A fitted model's guesses for possibly hypothetical materials

We ran ML-r²SCAN+U on FeBaS3 (space group Cmcm, No. 63) and found that its logarithmic volume derivative of the magnetic moment is 0.34.